Machine-learning estimates, not calculations

theta-Al2O3 (space group C2/m), Ti_Al substitution beside magnesium substituting for aluminum by ML-estimated HSE06 (remark: shallow levels aren't counted) => transition level above valence band (+1/0) 0.13 eV
HfO2 (space group Pca21), nearest-neighbour pair of F at an interstitial site and the Zr-on-Hf substitution by ML-HSE06 (remark: shallow levels aren't counted) => E(+1/0) − E_VBM 0.68 eV
wurtzite GaN, nearest-neighbor pair of Zr replacing a Ga atom and Li on the Ga site by estimated HSE06 (remark: shallow levels aren't counted) => location of ε(0/-1) above the valence band edge 0.72 eV
ZB GaAs, As on Ga's site next to La on Ga's site by estimated HSE06 (remark: shallow levels aren't counted) => transition level above valence band (+2/+1) 0.52 eV